crystal	symmetry	case	method	result
AgSc5Se8	F-43m	temperature: 300	ML-r²SCAN+rVV10	mean lattice thermal conductivity with one isotope of each element at 300 K by the Boltzmann equation in r2SCAN 2.29 W/(m K)
Ba2FeGe2O7	P-421m	at 300 K	ML-r²SCAN+U	isotopically pure lattice thermal conductivity 1.67 W/(m K)
GaGe2NO2	P-1	temperature: 300	ML-r2SCAN meta-GGA	mean lattice thermal conductivity with one isotope of each element at 300 K by the Boltzmann equation in r2SCAN 13.4 W/(m K)
Sr3BaO4	Cmmm	at 300 kelvin	ML-r2SCAN meta-GGA	isotopically pure lattice thermal conductivity 4.2 W/(m K)
ZrO12	Fm-3m	at 300 kelvin	ML-r2SCAN meta-GGA	isotopically pure lattice thermal conductivity 1.69 W/(m K)
Sr2Ni2SO6Br2	P21/c	at 300 kelvin	ML-r2SCAN meta-GGA	isotopically pure lattice thermal conductivity 0.85 W/(m K)
Bi2Te2Se	R-3m	-	ML-r²SCAN+rVV10	mean lattice thermal conductivity with one isotope of each element at 300 K by the Boltzmann equation in r2SCAN 2.00 W/(m K)
Ca3Y2S6	C2/m	at 300 K	ML-r2SCAN meta-GGA	isotopically pure lattice thermal conductivity 6.2 W/(m K)
CaNiO2	P3121	at 300 K	ML-r²SCAN+U	isotopically pure lattice thermal conductivity 4.6 W/(m K)
Sn6Ge2SeS9	P3m1	at 300 kelvin	ML-r2SCAN meta-GGA	isotopically pure lattice thermal conductivity 1.00 W/(m K)
Gd3MgGaS7	P63	at 300 kelvin	ML-r2SCAN meta-GGA	isotopically pure lattice thermal conductivity 1.86 W/(m K)
KRbSiO3	Ama2	-	ML-r2SCAN meta-GGA	mean lattice thermal conductivity with one isotope of each element at 300 K by the Boltzmann equation in r2SCAN 1.20 W/(m K)